# Machine-learning estimates for materials that may not exist (not simulated directly)

compound & space group & functional & phonon-limited resistivity at 300 K [μΩ cm] \\
\hline
Y₂RuAuC (yttrium ruthenium gold carbide) & P4/mmm & ML-PBEsol & 16.2 \\